Machine-learning estimates for possibly hypothetical materials (not simulated directly).

ML-DFT (r2SCAN) predicts that YVO3 (C2) has a pressure derivative of the band gap of -9 meV/GPa.